The numbers that follow are not calculations or measurements: all are machine-learned estimates of what the specified method would give. Some random noise has been added.

For the centre in zinc-blende ZnSe resulting from the capture of an extra Hf atom between lattice sites by a vacancy left by a missing Zn atom, the binding energy (neutral pair relative to its separate neutral parts, positive if bound) at the estimated HSE06 level of theory is 5.15 eV.
Within the estimated HSE06 approximation, the defect binding energy (pair and separate parts all uncharged, positive means bound) for monolayer MoS2 containing an added Ru atom on top of the layer and one As atom in place of a host Mo atom as nearest neighbours takes the value 3.6 eV.
Density functional theory with estimated HSE06 puts the pair stabilization energy (energy saved by combining two neutral defects into a neutral complex) for one Li atom in an interstitial position and one Te atom in place of a host S atom in adjacent positions in the bulk 2H-MoS2 lattice at about 0.5 eV.
The table lists the estimated HSE06 neutral complex binding energy for the 1NN complex of As on the Sb sublattice with a single O interstitial in GaSb as 0.61 eV.
The estimated HSE06 number for the binding energy (separated minus paired, all defects neutral) of the Te-on-O substitution and an extra F atom between lattice sites in adjacent positions in the ZrO2 lattice is 1.56 eV.
